Surrogate-model predictions

crystal  functional  remark  result
Hf3Ge2 (111)/BaH2 (100) stack  ML-predicted r2SCAN+rVV10  this method failed a lab check: work of separation  ideal work of separation (W_sep) 1.7 J/m²
I4/mcm Mo5Si3(100) on Cmcm ZrSi(001)  ML-predicted r2SCAN+rVV10  -  ideal work of separation (W_sep) 3.5 J/m²
Y2BiO2 (101)/TiGa3 (112) stack  ML-predicted r2SCAN+rVV10  -  ideal work of separation (W_sep) 1.3 J/m²
Ti2Se (010)/In (110) stack  ML-predicted r2SCAN+rVV10  -  ideal work of separation (W_sep) 2.1 J/m²
Sb2Te3 (0001)/SiC (110) [F-43m] stack  ML-predicted r2SCAN+rVV10  -  ideal work of separation (W_sep) 0.7 J/m²
CuPd(110) on Y2Si2O7(111) (thortveitite structure)  ML-predicted r2SCAN+rVV10  this method failed a lab check: a work of adhesion's change between two substrates  separation work 0.9 J/m²
MgCu2 (100)/AlF3 (10-14) stack  ML-predicted r2SCAN+rVV10  this method failed a lab check: work of separation  ideal work of separation (W_sep) 0.8 J/m²
R-3c Ni3C(01-12) on Pm-3m TbZn(110)  ML-predicted r2SCAN+rVV10  -  ideal work of separation (W_sep) 3.7 J/m²
Pd (111)/trigonal SiO2 (10-11) stack  ML-predicted r2SCAN+rVV10  this method failed a lab check: work of separation  ideal work of separation (W_sep) 2 J/m²
Mg (0001) coating on CaTiO3 (100)  ML-predicted r2SCAN+rVV10  this method failed a lab check: a work of adhesion's change between two substrates  separation work 0.9 J/m²
P63/mmc BN(0001) on Pnnm PtO2(100)  ML-predicted r2SCAN+rVV10  -  ideal work of separation (W_sep) 0.5 J/m²
SiS2 (010)/Bi2MoO6 (110) stack  ML-predicted r2SCAN+rVV10  -  ideal work of separation (W_sep) 0.2 J/m²
NbGa3 (101)/TiGe2 (010) stack  ML-predicted r2SCAN+rVV10  -  ideal work of separation (W_sep) 2.6 J/m²
TiTc (110)/Bi2O3 (010) stack  ML-predicted r2SCAN+rVV10  this method failed a lab check: work of separation  ideal work of separation (W_sep) 1.6 J/m²
YB2 (10-11)/MgTe2 (100) stack  ML-predicted r2SCAN+rVV10  this method failed a lab check: work of separation  ideal work of separation (W_sep) 1.6 J/m²
I4/mmm Gd2BiO2(001) on P-3m1 Ag2F(10-10)  ML-predicted r2SCAN+rVV10  -  ideal work of separation (W_sep) 3.2 J/m²
NbAu2 (10-10)/CaSO4 (100) stack  ML-predicted r2SCAN+rVV10  this method failed a lab check: work of separation  ideal work of separation (W_sep) 1 J/m²
Ti3B4 (001)/ZrTe (11-20) stack  ML-predicted r2SCAN+rVV10  -  ideal work of separation (W_sep) 2 J/m²
Cu2GeTe3 (010)/AgBr (100) stack  ML-predicted r2SCAN+rVV10  this method failed a lab check: work of separation  ideal work of separation (W_sep) 0.4 J/m²
cubic CdSe (100)/HgI2 (001) stack  ML-predicted r2SCAN+rVV10  -  ideal work of separation (W_sep) 0.3 J/m²
Pm-3m ScRh3(100) on I4/mmm TiAl3(001)  ML-predicted r2SCAN+rVV10  -  ideal work of separation (W_sep) 6.3 J/m²
ScPd3 (100)/ferroelectric orthorhombic HfO2 (100) stack  ML-predicted r2SCAN+rVV10  this method failed a lab check: work of separation  ideal work of separation (W_sep) 1.8 J/m²
Im-3m Mo(110) on P6/mmm YGa2(10-11)  ML-predicted r2SCAN+rVV10  -  ideal work of separation (W_sep) 3.3 J/m²
Fm-3m LaSe(100) on Fm-3m CaSe(100)  ML-predicted r2SCAN+rVV10  this method failed a lab check: work of separation  ideal work of separation (W_sep) 1.2 J/m²
Tl(0001) on Mo2N(001) (anti-anatase structure)  ML-predicted r2SCAN+rVV10  this method has passed no lab check, and failed one on pairs that react  separation work 1.6 J/m²
Sb2Te (0001)/V3Si (111) stack  ML-predicted r2SCAN+rVV10  -  ideal work of separation (W_sep) 2.7 J/m²
Pm-3m LaZn(100) on Cmcm NiB(110)  ML-predicted r2SCAN+rVV10  -  ideal work of separation (W_sep) 3.3 J/m²
Sn (110)/BaPd (010) stack  ML-predicted r2SCAN+rVV10  -  ideal work of separation (W_sep) 1.1 J/m²
Ga(010) on TiSi2(010) (C54 structure)  ML-predicted r2SCAN+rVV10  this method has passed no lab check, and failed one on pairs that react  separation work 2.1 J/m²
Os (10-10)/Bi2Te2Se (0001) stack  ML-predicted r2SCAN+rVV10  this method failed a lab check: work of separation  ideal work of separation (W_sep) 1.4 J/m²
I4/mcm Zr2Ni(211) on Fm-3m Ca(100)  ML-predicted r2SCAN+rVV10  -  ideal work of separation (W_sep) 1.9 J/m²
P63/mmc Tc(0001) on P-3m1 CaMg2As2(0001)  ML-predicted r2SCAN+rVV10  this method failed a lab check: work of separation  ideal work of separation (W_sep) 1.8 J/m²